triclinic Co1 Ge2 O6 Zn1(02$\bar{1}$) slab in P$\bar{1}$ / ML-r2SCAN+U+rVV10 / ionization energy 6.42 eV
rhombohedral As3 In1 Mo1 O12(0001) slab in R$\bar{3}$ / ML-r2SCAN meta-GGA / ionization energy 8.44 eV
AcGeSe3 in R-3, (0001) surface / ML-r2SCAN+rVV10 / ionization energy 6.30 eV
tetragonal O1 Se1 Zn2(112) slab in P$\bar{4}$m2 / ML-r2SCAN meta-GGA / ionization energy 5.98 eV
monoclinic Hf1 La2 O5(010) slab in P2$_{1}$/c / ML-r2SCAN meta-GGA / ionization energy 5.73 eV
YInH6 in R-3m, (11-20) surface / ML-r2SCAN+rVV10 / ionization energy 5.81 eV
triclinic Al3 Ba1 Li1 N4(001) slab in P$\bar{1}$ / ML-r2SCAN meta-GGA / ionization energy 2.22 eV
Bi3GaB2Mo2Se13 in P312, (0001) surface / ML-r2SCAN+rVV10 / ionization energy 5.39 eV
Rb2PdSn5S12 in P4/n, (001) surface / ML-r2SCAN meta-GGA / ionization energy 4.63 eV
orthorhombic Fe1 Nb1 O8 Sr4(100) slab in Cmmm / ML-r2SCAN+U / ionization energy 3.54 eV
Lu2Zn2O5 in C2/c, (021) surface / ML-r2SCAN meta-GGA / ionization energy 5.64 eV
K2Zn3ZrP4 in Ibam, (001) surface / ML-r2SCAN meta-GGA / ionization energy 2.12 eV
triclinic O6 Pt1 V2(1$\bar{1}$1) slab in P$\bar{1}$ / ML-r2SCAN+U / ionization energy 6.58 eV
Sn2OTeF4 in Cmcm, (100) surface / ML-r2SCAN+rVV10 / ionization energy 6.28 eV
monoclinic Na8 Se12 Ta2 W1(111) slab in Cc / ML-r2SCAN+rVV10 / ionization energy 4.76 eV
monoclinic O6 Re2 Ti1(021) slab in P2$_{1}$/c / ML-r2SCAN meta-GGA / ionization energy 5.34 eV
triclinic Co1 In1 La1 O5(1$\bar{1}$0) slab in P$\bar{1}$ / ML-r2SCAN meta-GGA / ionization energy 5.65 eV
trigonal B6 Sb1(11$\bar{2}$0) slab in P$\bar{3}$m1 / ML-r2SCAN+rVV10 / ionization energy 5.34 eV
orthorhombic B3 Cs1 O5(110) slab in P2$_{1}$2$_{1}$2$_{1}$ / ML-r2SCAN meta-GGA / ionization energy 5.32 eV
triclinic K4 Mg1 Mo3 O12(1$\bar{1}$0) slab in P$\bar{1}$ / ML-r2SCAN meta-GGA / ionization energy 6.11 eV
monoclinic Cl5 O6 Si2 Sm3(100) slab in C2/m / ML-r2SCAN+D4 (remark: 4f levels left out) / ionization energy 7.96 eV
hexagonal Na1 O8 U3(10$\bar{1}$0) slab in P$\bar{6}$2m / ML-r2SCAN meta-GGA / ionization energy 4.41 eV
Ga2Mo4O9 in P-3c1, (0001) surface / ML-r2SCAN meta-GGA / ionization energy 4.49 eV
orthorhombic Ac2 S12 Sn3 Sr3(010) slab in Pmc2$_{1}$ / ML-r2SCAN+rVV10 / ionization energy 5.92 eV